| Formula | Symmetry | Functional | Bulk modulus [GPa] |
|---|---|---|---|
| CInLu₃ | Cmcm, orthorhombic | ML-r²SCAN | 80 |
| Ca₂Rh₃Tm | R3̄m, rhombohedral | ML-r²SCAN | 101 |
| Ge₂Ni₂U | I4/mmm, tetragonal | ML-r²SCAN | 132 |
| Hf₄In₅Ru₂ | P2/m, monoclinic | ML-r²SCAN | 107 |